# A fitted model's guesses for real and hypothetical materials (not simulated directly)

1. rhombohedral Ca2NI [R-3m, No. 166]: ML-DFT-r2SCAN electron effective mass 0.58 electron masses
2. monoclinic Be6Se5S [C2/m, No. 12], native beryllium interstitial (Be_i), Δμ at the growth limit of lowest defect ΔHf: ML-r2SCAN with HSE06 band edges (remark: further charges may be stable) formation energy with Fermi level in mid gap 2.30 eV
3. TlZnSbF6 [P1]: ML-DFT-HSE06 estimated band gap 5.37 eV
4. monoclinic Sr6Te5Se [C2/m, No. 12], 300 K: ML-r2SCAN+rVV10 isotopically pure lattice thermal conductivity 6.6 W/(m K)
5. amorphous SiO2–HfO2 dielectric stack incorporating a layer of Ge–Zr–O with cation fractions of 50% Ge and 50% Zr: ML-DFT-r2SCAN (remark: a learned potential made the glass; this method failed a lab check; the HfO2 is largely crystalline) threshold shift -0.083 V
6. Y3Se4 [Cmmm]: ML-r2SCAN+rVV10 estimated band gap 0.00 eV
7. orthorhombic barium holmium sulfide (BaHo2S4) [Pnma, No. 62]: ML-DFT-HSE06 (remark: 4f levels left out) estimated band gap 2.63 eV
8. orthorhombic ordered Cd0.5Mg0.5Te [Pna21, No. 33]: ML-DFT-HSE06 electronic permittivity 5.83
9. orthorhombic manganese iron boride (Mn4FeB5) [Pnma, No. 62]: ML-DFT-r2SCAN plasma frequency 2.64 eV
10. monoclinic C12H14AsBr5N2 [P21, No. 4]: ML-r2SCAN+rVV10 electron effective mass 4.3 electron masses
11. Te80Ge15Sb5 glass: ML-r2SCAN+rVV10 (remark: a learned potential made the glass) Young's modulus 19.6 GPa
12. a-SiO2/(Ca,V)Ox/a-HfO2 (interlayer with Ca:V = 50:50 and 3.6×10¹⁴ cations cm⁻²): ML-DFT-r2SCAN (remark: a learned potential made the glass; this method failed a lab check; the HfO2 is largely crystalline) threshold shift -0.462 V
13. I4/mmm La2O2Te(101) on Fd-3m Si(100), fit 2: ML-r2SCAN+rVV10 with HSE06 band edges valence offset (film less substrate) -0.45 eV
14. orthorhombic cobalt diboride (CoB2) [Pmmn, No. 59], (102) surface: ML-RPBE adsorption energy of N by RPBE -0.16 eV
15. monoclinic Y4GeAs2Se [P2/m, No. 10], neutral selenium vacancy (V_Se), at the Se-rich extreme: ML-r2SCAN+rVV10 formation energy 5.10 eV
16. PtGeO4 [C2/m], temperature: 300: ML-r2SCAN+rVV10 mean lattice thermal conductivity with one isotope of each element at 300 K by the Boltzmann equation in r2SCAN 64 W/(m K)
17. tetragonal strontium lanthanum scandium oxide (Sr2LaScO5) [P4/mmm, No. 123]: ML-DFT-r2SCAN (remark: without LO-TO splitting) highest zone-center phonon 698 cm⁻¹
18. (110) cubic Si3Nb surface [Fm-3m, No. 225]: ML-r2SCAN+rVV10 surface energy 1.34 J/m²
19. TaON [P21/c], Ni on Ta's site: an ML model of the study of a defect (r2SCAN, against HSE06's band edges) (remark: further charges may be stable) defect's formation energy in mid-gap, under the growth that favours it 5.61 eV
20. Ta0.76Al0.24O1.25N0.67 glass: ML-r2SCAN with HSE06's shift (remark: a learned potential made the glass; this method failed a lab check) estimated Tauc gap 3.48 eV
21. orthorhombic intermetallic BaSn [Cmcm, No. 63]: ML-DFT-r2SCAN phonon-limited resistivity at 300 K 65 μΩ cm
22. amorphous As35Ga19Si9S37: ML-r2SCAN+D3 (remark: a learned potential made the glass) formation energy -0.33 eV/atom
23. tetragonal BiOCl(001)/orthorhombic BaZnOS(001) junction: ML-r2SCAN+rVV10 with HSE06 band edges valence offset (film less substrate) -3.19 eV
24. MgWO4(010) with an Os(0001) overlayer: ML-r2SCAN+rVV10 with HSE06 band edges electron barrier 0.76 eV